Output of a DFT surrogate for possibly hypothetical materials (not first-principles results).

We ran ML-DFT-r2SCAN on a neutral N vacancy in NdHf4N6 [Cmcm] (N-rich) and found that its E_f is 3.94 eV.
When ZnAlAsTe [R3m, rhombohedral] is calculated with ML-r²SCAN+rVV10, the valence-band hole effective mass is 0.46 m0.